Task: estimate the ML-DFT-r2SCAN result for K2Nb3O11V (Cmc21).
Answer: estimated band gap 2.7 eV

Task: estimate the ML-DFT-r2SCAN result for Al3GeLiSb2 (P3m1).
Answer: estimated band gap 0.6 eV